ML estimates for possibly hypothetical materials

With ML-DFT-r2SCAN, we obtain for In6Fe2Zn (P-3m1, trigonal) a R at λ = 550 nm of 66.4 %.
With ML-r2SCAN+rVV10, we obtain for NaAg2TeI8 (P2/m) a R at λ = 550 nm of 27.1 %.
With ML-DFT-r2SCAN, we obtain for Pt2Co3Pd (R-3m, rhombohedral) a R at λ = 550 nm of 66.0 %.
Calculations on La2Pd6Al (R-3m, rhombohedral) with ML-DFT-r2SCAN yield a R at λ = 550 nm of 50.5 %.
With ML-DFT-r2SCAN, we obtain for PtSiSb (P21/c, monoclinic) a R at λ = 550 nm of 51.5 %.
Calculations on Ta3ZnCr2Pd6 (Pm) with ML-DFT-r2SCAN yield a R at λ = 550 nm of 56.4 %.
Calculations on Sr2TlRhZn6 (R-3m) with ML-DFT-r2SCAN yield a R at λ = 550 nm of 53.2 %.
With ML-DFT-r2SCAN, we obtain for LaYAu2Ge2 (P-3m1, trigonal) a R at λ = 550 nm of 49.1 %.